# Approximate values from a learned model for real and hypothetical materials

| Formula | Theory | Remark | Elastic modulus [GPa] |
|---|---|---|---|
| amorphous silicon phosphorus boron aluminum oxide (P/(Si+P+B+Al) = 0.14, B/(Si+P+B+Al) = 0.08, Al/(Si+P+B+Al) = 0.05) | ML-r2SCAN+rVV10 | a learned potential made the glass | 60 |
| amorphous Ta83Si17 oxide | ML-r2SCAN+rVV10 | a learned potential made the glass | 86 |
| a-Ge-Si-S (22 at.% Si and 21 at.% S, balance Ge) | ML-r2SCAN+rVV10 | a learned potential made the glass | 77 |
| amorphous N71La29 at 2.551 g/cm³ | ML-r2SCAN+rVV10 | a learned potential made the glass | 114 |
| a-Te-Sb-Se (38 at.% Sb and 21 at.% Se, balance Te) | ML-r2SCAN+rVV10 | a learned potential made the glass | 20.3 |
| amorphous Al42Sb35B23 oxynitride with 24% N | ML-r2SCAN+rVV10 | a learned potential made the glass | 93 |
| a-Zr-Ti-Si-O (cation ratio Zr:Ti:Si = 60:22:18) | ML-r2SCAN+rVV10 | a learned potential made the glass | 120 |
| amorphous tungsten phosphorus oxide (P/(W+P) = 0.33) | ML-r2SCAN+rVV10 | a learned potential made the glass | 40.0 |
| a-Sn-Si-Hf-O (cation ratio Sn:Si:Hf = 73:20:7) | ML-r2SCAN+rVV10 | a learned potential made the glass | 110 |
| amorphous tantalum titanium oxide (Ta0.83Ti0.17O2.415) | ML-r2SCAN+rVV10 | a learned potential made the glass | 95 |
| amorphous aluminum germanium lutetium oxide (Ge/(Al+Ge+Lu) = 0.32, Lu/(Al+Ge+Lu) = 0.2) | ML-r2SCAN+rVV10 | a learned potential made the glass | 112 |
| a-Zr-H-Si (35 at.% H and 27 at.% Si, balance Zr, density 1.827 g/cm³) | ML-r2SCAN+rVV10 | a learned potential made the glass | 98 |